Estimates, from a fitted model

The standard ML-estimated hardness H of Zr1.8Ni2Sn1.2 is 11.6 GPa.